Machine-learning estimates for materials that may not exist.

Nb4Fe8Tc3 (P-31m) by ML-r2SCAN -> estimated energy gap 0.00 eV
CsHClF (Cm) by ML-r2SCAN+rVV10 -> estimated energy gap 5.97 eV